Neural-network predictions (not calculations).

Task: estimate the ML-r2SCAN result for SnGaO(BO$_{3}$) (Pnma, No. 62).
Answer: E$_{form}$ -2.06 eV atom⁻¹

Q: What does ML-r2SCAN, from the Fermi surface give for YScNiCu (F-43m)?
A: The ⟨ħω_p⟩ is 5.31 eV.

Task: estimate the ML-r2SCAN+rVV10 result for the (001) face of ZnCdHg$_{6}$Te$_{8}$ (P2$_{1}$, No. 4).
Answer: ionisation energy 5.28 eV

Q: What does ML-r2SCAN on a learned potential's paths give for Ba hopping between interstitial positions in Ba$_{6}$Ag$_{3}$Ir$_{4}$Pd (Cm, No. 8) (path: the easiest)?
A: The migration energy is 0.49 eV.

Q: What does ML-r2SCAN+rVV10 with HSE06 band edges give for the In(001)–1L WSi$_{2}$N$_{4}$ interface (remark: this method failed a lab check)?
A: The φ$_{Bn}$ is 0.88 eV.

Task: estimate the ML-r2SCAN result for a stack with Nb oxide between amorphous SiO$_{2}$ and amorphous HfO$_{2}$ at a coverage of 10.9×10¹⁴ cations/cm² (remark: a learned potential made the glass; this method failed a lab check; the HfO2 is largely crystalline).
Answer: ΔV$_{th}$ -0.238 V

Task: estimate the ML-r2SCAN result for Be4ThN4 (I422).
Answer: low-frequency dielectric constant 22.5

Task: estimate the ML-r2SCAN result for a neutral missing O atom in Pb$_{3}$Ru$_{2}$O$_{9}$ (R-3m, No. 166) (oxygen-rich environment).
Answer: ΔE$_{f}$ 0.32 eV

Q: What does ML-r2SCAN give for amorphous SiO2/HfO2 with an oxide layer of 75% Ho and 25% Lu (remark: a learned potential made the glass; this method failed a lab check; the HfO2 is largely crystalline)?
A: The ΔV$_{th}$ is -0.314 V.

Task: estimate the ML-r2SCAN result for LaPt$_{7}$P$_{2}$ (I4/mmm, No. 139).
Answer: bulk modulus B$_{0}$ 191 GPa

Q: What does ML-HSE06 give for the (001) face of CaTiN$_{2}$ (I4$_{1}$/amd, No. 141) (from the bulk band edges)?
A: The ionisation energy is 3.60 eV.

Q: What does ML-r2SCAN give for K$_{2}$BaBi$_{3}$MnFe$_{5}$O$_{15}$ (Pmmn, No. 59)?
A: The estimated VBM–CBM gap is 0.64 eV.